According to ML-r²SCAN+rVV10, single-layer HfSe$_2$ on a PdTe$_2$ electrode has a rigid work of separation of 0.26 J m⁻².
According to ML-r²SCAN+rVV10, single-layer SnS$_2$ on a VN(100) electrode has a rigid work of separation of 0.86 J m⁻².
According to ML-r²SCAN+rVV10, monolayer ZrSe2 on TiTe2 has a rigid work of separation of 0.27 J m⁻².
At the ML-r²SCAN+rVV10 level, single-layer WSSe (Se side down) on a ZrC(100) electrode shows a rigid work of separation of 0.48 J m⁻².
At the ML-r²SCAN+rVV10 level, single-layer WSSe (S side down) on a Sn(100) electrode shows a rigid work of separation of 0.39 J m⁻².
According to ML-r²SCAN+rVV10, single-layer PtSe$_2$ on a TiSe$_2$ electrode has a rigid work of separation of 0.28 J m⁻².
According to ML-r²SCAN+rVV10, single-layer MoSSe (Se side down) on a Ti$_3$C$_2$Cl$_2$ electrode has a rigid work of separation of 0.29 J m⁻².
According to ML-r²SCAN+rVV10, single-layer WS$_2$ on an AuIn$_2$(111) electrode has a rigid work of separation of 0.40 J m⁻².
According to ML-r²SCAN+rVV10, single-layer BiOCl on a Ti$_3$C$_2$Cl$_2$ electrode has a rigid work of separation of 0.21 J m⁻².
At the ML-r²SCAN+rVV10 level, single-layer MoS$_2$ on a Hf(0001) electrode shows a rigid work of separation of 3.23 J m⁻².
At the ML-r²SCAN+rVV10 level, monolayer PbI2 on Mg(0001) shows a rigid work of separation of 0.19 J m⁻².
According to ML-r²SCAN+rVV10, single-layer Bi$_2$Se$_3$ on a Zn(10-10) electrode has a rigid work of separation of 0.42 J m⁻².
According to ML-r²SCAN+rVV10, monolayer MoSi2N4 on TiC(100) has a rigid work of separation of 0.39 J m⁻².
At the ML-r²SCAN+rVV10 level, single-layer WSi$_2$N$_4$ on an Ag(110) electrode shows a rigid work of separation of 0.43 J m⁻².
According to ML-r²SCAN+rVV10, monolayer HfSe2 on Ir(100) has a rigid work of separation of 1.54 J m⁻².
At the ML-r²SCAN+rVV10 level, monolayer arsenene on TaC(100) shows a rigid work of separation of 0.93 J m⁻².